Estimates, from a fitted model

# ML-estimated total thermal conductivity [W/(m K)]; ML-estimated formation enthalpy [eV/atom]; ML-estimated Debye characteristic temperature [kelvins]; ML-estimated bulk modulus [GPa]
ordered ZnSn0.5Ge0.5P2 (I-4) 11.1 -0.29 400 76
Bi2Te2.89Se0.11 1.22 -0.17 160 35.2
NiSb3 21.3 -0.17 240 88
Ni44Sr7P23 10.6 -0.70 400 151
HgRb2Br2N2O12 0.71 -0.56 200 21.1
Al2Na3Sb2P 1.96 -0.50 240 31.5
DyBSe3 1.58 -1.16 230 55
Fm-3m Hf0.3La0.7C0.967 5.5 -0.54 340 107
AgZr6Sb2 10.5 -0.61 300 108
Zr2Ho2O7 1.92 -3.84 520 169
Ge3C0.04N3.96 30.0 -0.20 600 190
TaRb3S4 0.94 -1.44 150 17.3
SnSe2O6F2 2.18 -1.29 240 23.8
GaSiAgTe4 1.10 -0.26 180 31.3
SnCdSb2 3.41 -0.05 200 47.9